These calculated values have been blurred a little, so none is exact

approximate r2SCAN predicts that interstitial Fe carrying total charge +3 in HfZrO4 (Pc) (ordered ferroelectric, unpaired electrons: 1) (remark: If the spin changes on the way, to 3 unpaired electrons, the barrier in r2SCAN in the smaller cell could be as low as 2.37 eV; If the spin changes on the way, to 5 unpaired electrons, the barrier in r2SCAN could be as low as 2.23 eV; If the spin changes on the way, to 5 unpaired electrons, the barrier in HSE06 could be as low as 2.06 eV) has a migration enthalpy (along [1 0 0]) of 3.2 eV.
approximate HSE06 predicts that the F_O-N_O pair in monoclinic ZrO2 has a binding energy (positive if they attract) (F_O(0) + N_O(-1) → F_O–N_O(-1)) of 0.73 eV.
approximate HSE06 predicts that a complex of silicon at a nitrogen site and substitutional titanium on the silicon sublattice in β-Si3N4 (P63/m) (remark: some electrons of Si_N–Ti_Si(-4) may be the host's own; Si_N–Ti_Si(-4) may not be converged) has a pair binding energy at total charge -4 of -0.49 eV.
approximate HSE06 predicts that nitrogen at an oxygen site beside a Li_Zn substitution in wurtzite ZnO (remark: a level of Li_Zn(0) may be missing; Li_Zn probably holds its hole too weakly here) has a E_B (neutral) of 1.18 eV.
approximate HSE06 predicts that the nearest-neighbour configuration of Ge occupying one Al site and the Ca_Al substitutional defect in α-Al2O3 (R-3c) has a binding energy (positive if they attract) (Ca_Al(-1) + Ge_Al(+1) → Ca_Al–Ge_Al(0)) of 0.58 eV.
approximate HSE06 predicts that a nearest-neighbor pair of Nb on the Hf site and substitutional N on the O sublattice in monoclinic HfO2 (remark: N_O–Nb_Hf(+6) may not be converged) has a depth of the +6/+5 level below the CBM of 5.57 eV.
approximate HSE06 predicts that a nearest-neighbor pair of an extra, interstitial F atom and B in place of one Si atom in low quartz (SiO2) (remark: B_Si–F_i(-2) is lower with its parts further apart; B_Si–F_i can rearrange into a lower defect) has a transition level above valence band (-1/-2) of 4.88 eV.
approximate HSE06 gives a complex of germanium replacing a carbon atom and magnesium at a carbon site in cubic diamond (C) a pair binding energy at total charge +1 of 1.69 eV.
approximate HSE06 predicts that substitutional Fe on the Ga sublattice paired with a S_N substitution in wurtzite GaN has an energy lowering upon pairing, Fe_Ga(0) + S_N(+1) → Fe_Ga–S_N(+1) of 0.49 eV.
approximate HSE06 gives substitutional Cl on the C site as a nearest neighbour of the F_i defect in 4H-SiC a binding energy (attraction positive) for Cl_C(+1) + F_i(-1) → Cl_C–F_i(0) of 1.57 eV.
approximate r2SCAN meta-GGA gives interstitial vanadium diffusion in diamond-cubic elemental silicon (net charge 0, unpaired electrons: 1) (remark: If the spin changes on the way, to 5 unpaired electrons, the barrier in r2SCAN could be as low as 1.18 eV; In HSE06 the form with 5 unpaired electrons is 0.09 eV lower, and its own barrier is 1.00 eV; If the spin changes on the way, to 3 unpaired electrons, the barrier in r2SCAN could be as low as 1.38 eV; If the spin changes on the way, to 3 unpaired electrons, the barrier in HSE06 could be as low as 1.12 eV) a migration barrier (in all three dimensions) of 1.89 eV.
approximate HSE06 gives the first-neighbour pair formed by Si substituting for B and a single Mg atom replacing B in zinc-blende BN a neutral complex dissociation energy of 5.82 eV.
approximate HSE06 gives lithium in place of one aluminum atom next to a V_N vacancy in wurtzite AlN a binding energy of the complex formed via Li_Al(-1) + v_N(+1) → Li_Al–v_N(0) of 2.74 eV.
approximate HSE06 predicts that Li on Ga's site next to Zn on Ga's site in β-Ga2O3 (C2/m) (remark: the host may rearrange around Li_Ga–Zn_Ga(+1)) has a binding energy (positive if they attract) (Li_Ga(+1) + Zn_Ga(0) → Li_Ga–Zn_Ga(+1)) of 1.02 eV.